# Learned estimates of DFT results for possibly hypothetical materials (not first-principles results)

We ran ML-r2SCAN+rVV10 on 2L-CaHI (remark: this method failed a lab check) and found that its work of adhesion (Wad) is 0.23 J/m^2.

When 2L-Li2TeO3 is calculated with ML-r2SCAN+rVV10 (remark: this method failed a lab check), the work of adhesion (Wad) is 0.27 J/m^2.

We ran ML-r2SCAN+rVV10 on 2L-AgSbAs2Se6 (remark: this method failed a lab check) and found that its work of adhesion (Wad) is 0.31 J/m^2.

When bilayer Nb3TiTe6 is calculated with ML-r2SCAN+rVV10 (remark: this method failed a lab check), the work of adhesion (Wad) is 0.38 J/m^2.

When 2L-TlSe is calculated with ML-r2SCAN+rVV10 (remark: this method failed a lab check), the work of adhesion (Wad) is 0.35 J/m^2.

We ran ML-r2SCAN+rVV10 on 2L-ZrTe5 (remark: this method failed a lab check) and found that its work of adhesion (Wad) is 0.27 J/m^2.

We ran ML-r2SCAN+rVV10 on bilayer CuInP2Se6 (remark: this method failed a lab check) and found that its work of adhesion (Wad) is 0.28 J/m^2.

We ran ML-r2SCAN+rVV10 on 2L-TcTe2 (remark: this method failed a lab check) and found that its work of adhesion (Wad) is 0.33 J/m^2.

We ran ML-r2SCAN+rVV10 on 2L-TiNbTe4 (remark: this method failed a lab check) and found that its work of adhesion (Wad) is 0.37 J/m^2.

When 2L-TaSe2Br2 is calculated with ML-r2SCAN+rVV10 (remark: this method failed a lab check), the work of adhesion (Wad) is 0.23 J/m^2.

When 2L-NbRhTe4 is calculated with ML-r2SCAN+rVV10 (remark: this method failed a lab check), the work of adhesion (Wad) is 0.37 J/m^2.

We ran ML-r2SCAN+rVV10 on 2L-Ti2AsS2 (remark: this method failed a lab check) and found that its work of adhesion (Wad) is 0.37 J/m^2.

When 2L-HfSiTe is calculated with ML-r2SCAN+rVV10 (remark: this method failed a lab check), the work of adhesion (Wad) is 0.44 J/m^2.

We ran ML-r2SCAN+rVV10 on 2L-MnO2 (remark: this method failed a lab check) and found that its work of adhesion (Wad) is 0.37 J/m^2.

When bilayer Nb2Se3 is calculated with ML-r2SCAN+rVV10 (remark: this method failed a lab check), the work of adhesion (Wad) is 0.37 J/m^2.

When 2L-AgInI4O12 is calculated with ML-r2SCAN+rVV10 (remark: this method failed a lab check), the work of adhesion (Wad) is 0.78 J/m^2.

We ran ML-r2SCAN+rVV10 on 2L-NbNi2S3 (remark: this method failed a lab check) and found that its work of adhesion (Wad) is 0.36 J/m^2.

When 2L-NaW2O2Br6 is calculated with ML-r2SCAN+rVV10 (remark: this method failed a lab check), the work of adhesion (Wad) is 0.24 J/m^2.

When 2L-YCBr is calculated with ML-r2SCAN+rVV10 (remark: this method failed a lab check), the work of adhesion (Wad) is 0.23 J/m^2.

When bilayer Bi2O3 is calculated with ML-r2SCAN+rVV10 (remark: this method failed a lab check), the work of adhesion (Wad) is 0.41 J/m^2.

We ran ML-r2SCAN+rVV10 on 2L-CuTeBr (remark: this method failed a lab check) and found that its work of adhesion (Wad) is 0.32 J/m^2.

When 2L-LuOCl is calculated with ML-r2SCAN+rVV10 (remark: this method failed a lab check), the work of adhesion (Wad) is 0.29 J/m^2.

When 2L-TiTe5 is calculated with ML-r2SCAN+rVV10 (remark: this method failed a lab check), the work of adhesion (Wad) is 0.29 J/m^2.

When bilayer GeFeTe3 is calculated with ML-r2SCAN+rVV10 (remark: this method failed a lab check), the work of adhesion (Wad) is 0.31 J/m^2.

We ran ML-r2SCAN+rVV10 on 2L-GaSe2Br (remark: this method failed a lab check) and found that its work of adhesion (Wad) is 0.23 J/m^2.

When bilayer GaSiTe is calculated with ML-r2SCAN+rVV10 (remark: this method failed a lab check), the work of adhesion (Wad) is 0.26 J/m^2.

We ran ML-r2SCAN+rVV10 on 2L-Ti2PTe2 (remark: this method failed a lab check) and found that its work of adhesion (Wad) is 0.37 J/m^2.

We ran ML-r2SCAN+rVV10 on 2L-BrS2 (remark: this method failed a lab check) and found that its work of adhesion (Wad) is 0.23 J/m^2.

When bilayer VPtTe4 is calculated with ML-r2SCAN+rVV10 (remark: this method failed a lab check), the work of adhesion (Wad) is 0.39 J/m^2.

When bilayer V2Te2O7F2 is calculated with ML-r2SCAN+rVV10 (remark: this method failed a lab check), the work of adhesion (Wad) is 0.79 J/m^2.

When 2L-MoRb2Se4 is calculated with ML-r2SCAN+rVV10 (remark: this method failed a lab check), the work of adhesion (Wad) is 0.25 J/m^2.

When 2L-TaFe2Te3 is calculated with ML-r2SCAN+rVV10 (remark: this method failed a lab check), the work of adhesion (Wad) is 0.34 J/m^2.